Surrogate-model predictions

* P4/mmm TiAlN2(001) [rock salt (100)] on P63mc KSnAs(10-10): ML-estimated r2SCAN+rVV10 (remark: this method failed a lab check: work of separation) work of separation per unit area 0.96 J m-2
* Y(0001) on YVO4(110) (zircon structure): ML-estimated r2SCAN+rVV10 (remark: this method failed a lab check: a work of adhesion's change between two substrates) interface separation energy 2.17 J m-2
* Sr(0001) on top of CrSb(10-10): ML-estimated r2SCAN+rVV10 work of separation per unit area 1.63 J m-2
* YGa2(10-11) on top of Li2O(111): ML-estimated r2SCAN+rVV10 (remark: this method failed a lab check: work of separation) work of separation per unit area 0.68 J m-2